Rough figures, taken from calculations and perturbed at random.

In the case of N at the O position next to a missing O atom in m-hafnium(IV) oxide, the ΔE relative to the closest pair (lowest found, q = +1, d = 4.72 Å) from approximate r2SCAN meta-GGA is 0.57 eV.
The ΔE relative to the closest pair (lowest found, q = +2, d = 3.85 Å) obtained with approximate r2SCAN meta-GGA for Ge on Al's site next to Si on Al's site in alpha-Al2O3 (R-3c) is -0.17 eV.
Result for S on N's site next to S on N's site in wurtzite GaN (P63mc), approximate r2SCAN meta-GGA level, ΔE relative to the closest pair (lowest found, q = +2, d = 4.5 Å): -0.4 eV.
For La on Hf's site next to N on O's site in HfZrO4 (Pc, an ordered alloy), the ΔE relative to the closest pair (lowest found, q = -2, d = 4.02 Å) expected from approximate r2SCAN meta-GGA is -0.24 eV.
Method: approximate r2SCAN meta-GGA; property: ΔE relative to the closest pair (lowest found, q = -1, d = 5.06 Å); structure: Mo at the W position next to N at the S position in 2H-tungsten(IV) sulfide; value: 0.03 eV.
If approximate r2SCAN meta-GGA is used for N at the O position next to Y at the Hf position in m-hafnium(IV) oxide, the resulting ΔE relative to the closest pair (lowest found, q = -2, d = 4.92 Å) is about -0.34 eV.
For In at the Zn position next to S at the O position in B4 zinc monoxide, the ΔE relative to the closest pair (lowest found, q = +1, d = 3.79 Å) expected from approximate r2SCAN meta-GGA is about -0.1 eV.
The approximate r2SCAN meta-GGA data give the ΔE relative to the closest pair (lowest found, q = +1, d = 5.68 Å) for Sb on Ge's site next to Si on Ge's site in diamond-cubic Ge (Fd-3m) as 0.0 eV.
